Machine-learning estimates, not calculations

With ML-HSE06, we obtain for a tellurium substitutional on oxygen next to manganese at an interstitial site in rutile SnO2 a binding energy (positive if they attract) (Te_O(0) + Mn_i(0) → Te_O–Mn_i(0)) of 0.37 eV.